Learned estimates of DFT results for real and hypothetical materials (not first-principles results):

We ran ML-r²SCAN+rVV10 on Bi$_{2}$CaGa$_{4}$Te(2 1 1) surface (I$\bar{4}$2m) and found that its surface energy is 0.53 J/m^2. We ran ML-r²SCAN+rVV10 with HSE06 band edges on Y$_{6}$WO$_{12}$(10$\bar{1}$1) contacted by TaSe$_{3}$(10$\bar{1}$) (remark: this method failed a lab check) and found that its n-type Schottky barrier height is 1.22 eV. When the K$_{x}$Ag$_{1-x}$NbO$_{3}$ (x = 0.5)–KNbO$_{3}$ heterointerface, (001) orientation, at the in-plane lattice constant of NaNbO$_{3}$ is calculated with an ML model of a dielectric-dependent hybrid + spin-orbit coupling (remark: this method failed a lab check), the valence band offset E$_{v}$(K$_{0.5}$Ag$_{0.5}$NbO$_{3}$) − E$_{v}$(KNbO$_{3}$) is 0.60 eV. We ran ML-r²SCAN+rVV10 on KPdCl3 (C2/m) and found that its effective mass of a hole (m*$_{h}$) is 5.7 m0.